crystal  space group  case  functional  remark  result
a-Al$_2$O$_3$-ZrO$_2$-SiO$_2$ (molar ratio 23.5:39.5:37)  -  -  ML-r2SCAN+rVV10  a learned potential made the glass  formation energy E$_f$ -3.3 eV/atom
TlCaBiCl$_6$  P2$_1$  -  ML-HSE06  -  formation energy -1.6 eV/atom
V$_2$GaSn  P$\bar{1}$  Ga$_{i}$ migration, path: the easiest  ML-r2SCAN on a learned potential's paths  -  diffusion energy barrier 0.4 eV
TiHf2Ni2CoAs3  Imm2  -  ML-r2SCAN  -  elastic shear modulus 89 GPa
Cr2Fe3Sn2PO16  P1  -  ML-r2SCAN+U  -  formation energy -1.8 eV/atom
KRbGa$_2$Ti$_4$O$_{12}$  P2$_1$/m  -  ML-r2SCAN  -  formation energy -2.8 eV/atom
CeZnAsN  Pmmn  -  ML-HSE06  -  predicted bandgap energy 0.8 eV
VCrS$_3$(1$\bar{1}$1) slab  P1  -  ML-r2SCAN  -  surface formation energy 0.7 J/m2